Approximate values from a learned model for known or invented materials (not calculations):

With ML-r2SCAN+rVV10 and HSE06, we obtain for CsAgThSe3 (Cmcm) a high-frequency dielectric constant ε<sub>∞</sub> of 5.51.

Calculations on amorphous Hf81N10Lu9 oxide with ML-r2SCAN with HSE06's shift (remark: a learned potential made the glass; this method failed a lab check) yield a predicted optical band gap E<sub>g</sub> from the Tauc plot of 4.73 eV.

With ML-r2SCAN with HSE06 band edges, we obtain for the Th<sub>i</sub> defect in PuTh<sub>3</sub>O<sub>8</sub> (R-3m, no. 166) (under the most favorable growth conditions for the defect) (remark: further charges may be stable) a formation energy (E<sub>F</sub> = E<sub>g</sub>/2) of 3.31 eV.

Calculations on a ZrIr<sub>3</sub> (100) [Pm-3m]/Sb<sub>2</sub>Se<sub>3</sub> (100) [Pnma] stack with ML-r2SCAN+rVV10 with HSE06 band edges (remark: this method failed a lab check) yield an n-type SBH of 0.83 eV.